Predictions of a model fitted to DFT for possibly hypothetical materials (not simulated directly)

According to ML-r²SCAN, an isolated Cu impurity in tungsten (W) [#223] has an enthalpy of solution from the pure element of 1.23 eV.
According to ML-r2SCAN+rVV10 with HSE06 band edges, Fe (110) (Im3̄m)/SrAl₄O₇ (100) (C2/c) (remark: this method failed a lab check) has a Schottky barrier height for electrons of 1.66 eV.
According to ML-r²SCAN, amorphous Si₀.₈₇La₀.₁Y₀.₀₃OxNy (N/(N+O) = 0.31) (remark: a learned potential made the glass) has a formation energy per atom (ΔEf) of -2.35 eV atom⁻¹.
According to ML-r2SCAN+rVV10, amorphous C₀.₈₉H₀.₁₁ (density 2.508 g/cm³) (remark: a learned potential made the glass) has a formation energy per atom (E_form) of 0.52 eV atom⁻¹.